Machine-learning estimates, not calculations

| compound | functional | remark | result |
|---|---|---|---|
| L12 CuAu$_{3}$(100) deposited on tetragonal ZnGeAs$_{2}$(100) | ML-r²SCAN+rVV10 | this method failed a lab check: work of separation | work per unit area to separate the interface into two free surfaces 1.84 J/m2 |
| cubic LiZn(100) deposited on cubic Ca(100) | ML-r²SCAN+rVV10 | - | work per unit area to separate the interface into two free surfaces 1.2 J/m2 |
| fcc Au(100) deposited on body-centered tetragonal In(001) | ML-r²SCAN+rVV10 | - | work per unit area to separate the interface into two free surfaces 2.12 J/m2 |
| cubic Mo$_{3}$Si(111) deposited on hexagonal InGaO$_{3}$(0001) | ML-r²SCAN+rVV10 | this method failed a lab check: work of separation | work per unit area to separate the interface into two free surfaces 2.46 J/m2 |
| orthorhombic Zn$_{2}$SnO$_{4}$(010) [spinel (110)] deposited on cubic GaSb(110) | ML-r²SCAN+rVV10 | - | work per unit area to separate the interface into two free surfaces 1.27 J/m2 |
| cubic PtAl(100) deposited on β-Mn-type Mo$_{3}$Al$_{2}$C(100) | ML-r²SCAN+rVV10 | - | work per unit area to separate the interface into two free surfaces 3.33 J/m2 |
| cubic ScPt$_{3}$(110) deposited on orthorhombic LaScO$_{3}$(001) | ML-r²SCAN+rVV10 | this method failed a lab check: work of separation | work per unit area to separate the interface into two free surfaces 2.09 J/m2 |
| rhombohedral Pt$_{2}$Te$_{3}$(0001) deposited on rhombohedral InSe(0001) | ML-r²SCAN+rVV10 | this method failed a lab check: work of separation | work per unit area to separate the interface into two free surfaces 0.3 J/m2 |
| hexagonal Be(0001) deposited on D0a TaNi$_{3}$(100) | ML-r²SCAN+rVV10 | - | work per unit area to separate the interface into two free surfaces 4.4 J/m2 |
| CsCl-type TbZn(110) deposited on rock-salt InTe(110) | ML-r²SCAN+rVV10 | - | work per unit area to separate the interface into two free surfaces 1.79 J/m2 |
| Pm-3m LaMg(100) on Fm-3m LaMg3(100) | ML-r²SCAN+rVV10 | - | work per unit area to separate the interface into two free surfaces 1.54 J/m2 |
| orthorhombic Gd$_{3}$NbO$_{7}$(010) deposited on orthorhombic MgGeN$_{2}$(010) | ML-r²SCAN+rVV10 | - | work per unit area to separate the interface into two free surfaces 1.2 J/m2 |
| orthorhombic PtGe(011) deposited on orthorhombic Y$_{4}$C$_{5}$(100) | ML-r²SCAN+rVV10 | - | work per unit area to separate the interface into two free surfaces 2.15 J/m2 |
| cubic YPt$_{3}$(100) deposited on cubic KBr(100) | ML-r²SCAN+rVV10 | this method failed a lab check: work of separation | work per unit area to separate the interface into two free surfaces 0.58 J/m2 |
| cubic NbC(100) deposited on tetragonal ZnSiAs$_{2}$(100) | ML-r²SCAN+rVV10 | this method failed a lab check: work of separation | work per unit area to separate the interface into two free surfaces 0.68 J/m2 |
| orthorhombic Ba$_{2}$ZnBi$_{2}$(011) deposited on tetragonal BaWO$_{4}$(101) | ML-r²SCAN+rVV10 | - | work per unit area to separate the interface into two free surfaces 0.68 J/m2 |
| hexagonal BaAgP(10$\bar{1}$0) deposited on orthorhombic Te$_{2}$SO$_{7}$(010) | ML-r²SCAN+rVV10 | - | work per unit area to separate the interface into two free surfaces 0.76 J/m2 |
| P63/mmc AlTi4N3(0001) on Pm-3m Ba3SnO(111) | ML-r²SCAN+rVV10 | - | work per unit area to separate the interface into two free surfaces 2.46 J/m2 |
| rhombohedral KBrO$_{3}$(11$\bar{2}$0) deposited on rock-salt LiF(100) | ML-r²SCAN+rVV10 | - | work per unit area to separate the interface into two free surfaces 0.29 J/m2 |
| Pm-3m ScAl3(110) on Pnma P2O5(100) | ML-r²SCAN+rVV10 | this method failed a lab check: work of separation | work per unit area to separate the interface into two free surfaces 0.6 J/m2 |
| Cu3Au(111) on Ta2O5(100) (B-type pentoxide structure) | ML-r²SCAN+rVV10 | this method failed a lab check: a work of adhesion's change between two substrates | reversible work per unit area to separate the interface into two free surfaces 1.05 J/m2 |
| antifluorite Rh$_{2}$P(111) deposited on cubic ZnSe(111)B | ML-r²SCAN+rVV10 | this method failed a lab check: work of separation | work per unit area to separate the interface into two free surfaces 1.62 J/m2 |
| D03 LaMg$_{3}$(111) deposited on cubic Ge(111) | ML-r²SCAN+rVV10 | this method failed a lab check: work of separation | work per unit area to separate the interface into two free surfaces 2.3 J/m2 |
| CsCl-type PrHg(110) deposited on monoclinic TiO(20$\bar{1}$) | ML-r²SCAN+rVV10 | - | work per unit area to separate the interface into two free surfaces 1.78 J/m2 |
| Im-3m Fe(110) on Fd-3m YIr2(100) | ML-r²SCAN+rVV10 | - | work per unit area to separate the interface into two free surfaces 3.84 J/m2 |
| L12 CuAu$_{3}$(100) deposited on hexagonal NbN(10$\bar{1}$0) | ML-r²SCAN+rVV10 | - | work per unit area to separate the interface into two free surfaces 2.19 J/m2 |
| cubic TbHg(111) deposited on orthorhombic MgB$_{4}$(001) | ML-r²SCAN+rVV10 | this method failed a lab check: work of separation | work per unit area to separate the interface into two free surfaces 2.61 J/m2 |
| Pmmn Cu3Al(001) on I41/amd YVO4(110) | ML-r²SCAN+rVV10 | this method failed a lab check: work of separation | work per unit area to separate the interface into two free surfaces 0.8 J/m2 |
| orthorhombic YGe(010) deposited on chalcopyrite AgAlTe$_{2}$(110) | ML-r²SCAN+rVV10 | this method failed a lab check: work of separation | work per unit area to separate the interface into two free surfaces 1.2 J/m2 |
| bcc Na(111) deposited on C40 NbGe$_{2}$(0001) | ML-r²SCAN+rVV10 | - | work per unit area to separate the interface into two free surfaces 1.13 J/m2 |
| Fm-3m PrH2(111) on Pm-3m SrTl(111) | ML-r²SCAN+rVV10 | - | work per unit area to separate the interface into two free surfaces 1.04 J/m2 |
| Ir(111)/rock salt-type TaN(110) | ML-r²SCAN+rVV10 | this method has passed no lab check, and failed one on pairs that react | reversible work per unit area to separate the interface into two free surfaces 4.54 J/m2 |